Surrogate-model predictions for possibly hypothetical materials (not simulated directly):

Cr3K3Ni4O35V10 (P3), (10-11) slab by ML-r²SCAN+U => IP 5.90 eV
Nb4SiC2P (P-6m2) by ML-DFT (r2SCAN) => estimated energy gap 0.00 eV
LiNbTaTe4 (Pm) by ML-DFT (r2SCAN) => K0 40.1 GPa
GaSb0.25As0.75–AlP0.6875As0.3125 heterointerface on a (110) InP substrate by ML-HSE06 + spin-orbit coupling (remark: this method failed a lab check) => band offset CBM(AlAs0.3125P0.6875) − CBM(GaAs0.75Sb0.25) 0.18 eV
AuHf5 (P-3c1) by ML-DFT (r2SCAN) => K0 119 GPa
AgBe4Au7O16 (C2/m) by ML-r²SCAN+rVV10 => mh* 3.07 m0
TiNi–InP(100) interface by ML-DFT (r2SCAN) => interface energy per unit area -0.43 J/m2
a-ZrO2 covered by crystalline Ir3Ru, with 2 interfacial O atoms per nm² by ML-DFT (r2SCAN) (remark: a learned potential made the glass) => work of separation with slabs frozen at the interface geometry 1.81 J/m2